Sr<sub>5</sub>As<sub>3</sub>H [P6<sub>3</sub>/mcm], (11-22) facet by ML-r2SCAN+rVV10 → surface energy σ 0.8 J/m2
Ti2TaPbC2Sb [P21/m], (11-1) surface by ML-r2SCAN → surface energy σ 0.8 J/m2
KCuCr<sub>4</sub>Se<sub>8</sub> [C2], (001) facet by ML-r2SCAN → surface energy σ 0.2 J/m2
Ge<sub>15</sub>CH<sub>64</sub> [Cc], (010) facet by ML-r2SCAN+rVV10 → surface energy σ 0.1 J/m2
PaCuC<sub>2</sub> [P4/nmm], (201) facet by ML-r2SCAN → surface energy σ 1.6 J/m2
ordered Nb<sub>0.125</sub>Ta<sub>0.875</sub> [P4/mmm], (312) facet by ML-r2SCAN → surface energy σ 2.7 J/m2
Sc<sub>2</sub>CdPt [I-4m2], (100) facet by ML-r2SCAN → surface energy σ 1.3 J/m2
LaLiGe [P6<sub>3</sub>mc], (10-10) facet by ML-r2SCAN → surface energy σ 1.0 J/m2
LiCeCl<sub>4</sub> [I4<sub>1</sub>/a], (101) facet by ML-r2SCAN → surface energy σ 0.3 J/m2
HgAlBS<sub>4</sub> [I-4], (121) facet by ML-r2SCAN+rVV10 → surface energy σ 0.6 J/m2
Cr<sub>3</sub>NbMo<sub>2</sub>C<sub>2</sub> [P3m1], (01-11) facet by ML-r2SCAN → surface energy σ 2.6 J/m2
BaAgBi<sub>3</sub> [Pmn2<sub>1</sub>], (010) facet by ML-r2SCAN+rVV10 → surface energy σ 0.5 J/m2